Approximate values from a learned model for known or invented materials (not simulated directly).

Task: estimate the ML-r2SCAN result for Y2Pd3Si2 [C2/m].
Answer: C66 58.8 GPa

Q: What does ML-r2SCAN give for F4 Ni1 Zn1 [#36]?
A: The linear birefringence is 0.029.

Q: What does ML-r2SCAN+rVV10 give for GaYb5Te6 [C2/m]?
A: The atomization energy per atom with SOC is 3.85 eV/atom.

Q: What does ML-PBEsol give for Pd1 Sb5 Ti10 [#97]?
A: The modulus of elasticity is 166 GPa.